# Neural-network predictions for materials that may not exist (not first-principles results)

With ML-r2SCAN+rVV10, we obtain for NiAc3Ba3O2 (P2_1) an ε2^inter(1.25 eV) of 18.1. Calculations on Al4Cr2Hf (I4/mmm) with ML-DFT-r2SCAN yield an ε2^inter(1.25 eV) of 28.0. With ML-DFT-r2SCAN, we obtain for PdCo2Nb (Fm-3m) an ε2^inter(1.25 eV) of 41.2. Calculations on Pt10Zn5Ho7Y2 (C2/m) with ML-DFT-r2SCAN yield an ε2^inter(1.25 eV) of 29.6. Calculations on NiPtHf (P-62c) with ML-DFT-r2SCAN yield an ε2^inter(1.25 eV) of 31.8. Calculations on Ga6CuMg5 (R3m) with ML-DFT-r2SCAN yield an ε2^inter(1.25 eV) of 36.6. Calculations on Sr2PtAs3 (Fmmm) with ML-r2SCAN+rVV10 yield an ε2^inter(1.25 eV) of 9.4. Calculations on AlLuSi2 (P-3m1) with ML-DFT-r2SCAN yield an ε2^inter(1.25 eV) of 19.3. With ML-DFT-r2SCAN, we obtain for Sc2Nb5GeAs5 (C2/m) an ε2^inter(1.25 eV) of 26.6. Calculations on Co3Ga5Sr2SiGe (P3m1) with ML-DFT-r2SCAN yield an ε2^inter(1.25 eV) of 25.0. With ML-DFT-r2SCAN, we obtain for NpTaPd2 (P4/mmm) an ε2^inter(1.25 eV) of 31.4. Calculations on Ca2GeSi (Pmc2_1) with ML-DFT-r2SCAN yield an ε2^inter(1.25 eV) of 6.2. With ML-DFT-r2SCAN, we obtain for Pt8Cr (I4/mmm) an ε2^inter(1.25 eV) of 37.3. Calculations on Y2Rh (Fm-3m) with ML-DFT-r2SCAN yield an ε2^inter(1.25 eV) of 23.2. Calculations on Sc3LaP4 (Cmmm) with ML-DFT-r2SCAN yield an ε2^inter(1.25 eV) of 12.8. With ML-DFT-r2SCAN, we obtain for Pd3IrSc4 (Pmmm) an ε2^inter(1.25 eV) of 14.1. With ML-DFT-r2SCAN, we obtain for URh2Si2 (I4/mmm) an ε2^inter(1.25 eV) of 32.0. With ML-DFT-r2SCAN, we obtain for Pd2Zr2Mg3 (R-3m) an ε2^inter(1.25 eV) of 29.2. With ML-DFT-r2SCAN, we obtain for Al2Y3 (P4/mbm) an ε2^inter(1.25 eV) of 27.3. Calculations on FeNi4Co (F-43m) with ML-DFT-r2SCAN yield an ε2^inter(1.25 eV) of 36.5. With ML-DFT-r2SCAN, we obtain for ZrRh4Zn2Ge (P4/mmm) an ε2^inter(1.25 eV) of 23.3. With ML-DFT-r2SCAN, we obtain for RuCu3La2 (Fmmm) an ε2^inter(1.25 eV) of 33.2. Calculations on Cr6ZrY2Ge3 (Fm-3m) with ML-DFT-r2SCAN yield an ε2^inter(1.25 eV) of 20.4. Calculations on Nb8Si3P3NO (P2_1/m) with ML-r2SCAN+rVV10 yield an ε2^inter(1.25 eV) of 32.0.